* Mn8Co16Si7As (Fm-3m): ML-r2SCAN predicted VBM–CBM gap 0.00 eV
* NbGeF (Pnma): ML-r2SCAN predicted VBM–CBM gap 0.00 eV
* HfZr2TiO8 (P-1): ML-r2SCAN predicted VBM–CBM gap 3.25 eV
* TlIn7Te8O4 (C2): ML-r2SCAN predicted VBM–CBM gap 0.55 eV